trigonal Si3N4(10-10) deposited on cubic HfO2(110) was studied in ML-r2SCAN+rVV10 with HSE06 band edges, where its valence band offset ΔE_v (positive if lower in HfO2) equals 1.72 eV.